H2K29Mg2N31OTi15 (space group Cm, monoclinic)
functional: ML-r²SCAN
net magnetic moment: 0.000 μB per atom

Ca2U2PtWO9 (space group I41/a)
functional: ML-r²SCAN
largest atomic moment: 1.16 μB

Ga6Hf3V2 (space group Pmmn, orthorhombic)
functional: ML-r²SCAN
reflectance (550 nm): 51.5 %

AlIr2Nb (space group I4/mmm, tetragonal)
functional: ML-r²SCAN
interband ε2 (3 eV): 27.4

Pt2C4N2H4SI2 (space group P-1)
functional: ML-r²SCAN+SOC
conduction spin splitting: 0.0 meV

As2CoTh6 (space group P-62m, hexagonal)
functional: ML-r²SCAN
vibrational free energy (100 K): 9.5 meV/atom

Br6CrNi (space group R-3, rhombohedral)
functional: ML-r²SCAN
longitudinal sound speed: 2.79 km/s

AsC23F12K2OSi (space group P1, triclinic)
functional: ML-r²SCAN+rVV10
Young's modulus: 72 GPa

V6CrPt (space group Amm2)
functional: ML-r²SCAN
states at Fermi level: 0.66 per eV per atom

Cs2Np2Se6Sn (space group C2/m, monoclinic)
functional: ML-r²SCAN+rVV10
distance to the next valence band: 0.283 eV

HfRhSc11 (space group C2/m)
functional: ML-r²SCAN
interband ε2 (3 eV): 11.0

MoN5W2 (space group Cm, monoclinic)
functional: ML-r²SCAN
rms Fermi velocity: 2.77 ×10⁵ m/s

Ag2Pd9Ti (space group P4/mmm, tetragonal)
functional: ML-r²SCAN
lowest plasma frequency: 3.57 eV

bismuth trioxide (space group Pccn, orthorhombic), F-on-O substitution (F_O), in the growth that favours it most
functional: ML-r²SCAN with HSE06 band edges
remark: further charges may be stable
formation energy with Fermi level at valence band top (charge -1): 3.83 eV

NiPtSb4 (space group P2/m, monoclinic)
functional: ML-r²SCAN
elastic constant (C11): 164 GPa

PbSe2 (space group Pa-3), O on Se's site, in the growth that favours it most
functional: ML-r²SCAN+rVV10 with HSE06 band edges
remark: further charges may be stable
formation energy with Fermi level at valence band top (charge -1): 1.15 eV

CaNiSi2 (space group Cmcm, orthorhombic)
functional: ML-r²SCAN
interband ε2 (0.5 eV): 37.8

Ba2Se4Ti (space group Pnma, orthorhombic)
functional: ML-HSE
reflectance below the gap: 0.172

NiGaIr (space group C2/m)
functional: ML-r²SCAN
formation energy with spin-orbit coupling: -0.27 eV/atom

Br6CdPb2 (space group P-31m, trigonal)
functional: ML-r²SCAN+rVV10 shifted to the HSE06 gap
Abbe number: 16.8

AsCu (space group Pnma, orthorhombic)
functional: ML-r²SCAN
net magnetic moment: 0.000 μB per atom

Fe4Mn8Zn (space group Cm, monoclinic)
functional: ML-r²SCAN
isochoric specific heat at 298 K: 0.413 J/(g K)

Ra3Ru2S9Zr (space group P63/mmc, hexagonal)
functional: ML-r²SCAN
sunlight absorbed by an opaque piece: 70.3 %

Bi2Cs4Mg (space group R-3m, rhombohedral)
functional: ML-r²SCAN
Debye temperature of the mean phonon frequency: 142 K

B12Rh3Sc4SiV14 (space group P4/mmm, tetragonal)
functional: ML-r²SCAN
permittivity at 633 nm (ε2): 24.5

F5MgSc (space group C2/c, monoclinic)
functional: ML-r²SCAN
distance to the next conduction band: 0.05 eV

Cd2K2P2Rb8Se4Te (space group P4/nmm, tetragonal)
functional: ML-r²SCAN+rVV10
formation energy with spin-orbit coupling: -1.02 eV/atom

MnP-type cobalt monophosphide
functional: ML-r²SCAN
vibrational free energy (600 K): -72 meV/atom

FSb5Sr8 (space group I-4, tetragonal)
functional: ML-HSE
predicted least direct gap: 1.47 eV

Ag2S4SnW (space group P3, trigonal)
functional: ML-r²SCAN
net magnetic moment: 0.000 μB per atom

BaMg3Sc2 (space group C2/m, monoclinic)
functional: ML-r²SCAN
plasmonic quality −ε1/ε2 at 633 nm: 0.42

Au2BaSe4 (space group I41/a, tetragonal)
functional: ML-r²SCAN
total infrared intensity: 478 km/mol